# Predictions of a model fitted to DFT for known or invented materials (not simulated directly)

amorphous zinc gallium silicon oxide (Ga/(Zn+Ga+Si) = 0.31, Si/(Zn+Ga+Si) = 0.06); ML-r2SCAN meta-GGA (remark: a learned potential made the glass); dielectric constant κ (static): 11.5